Machine-learning estimates, not calculations

crystal  theory  remark  work of separation [J/m²]
P4/mcc NbTe4(111) on P-31m SrSb2O6(11-20)  estimated r2SCAN+rVV10  this method failed a lab check: work of separation  0.9
NbP (103) on top of CuSe2 (001)  estimated r2SCAN+rVV10  -  1.3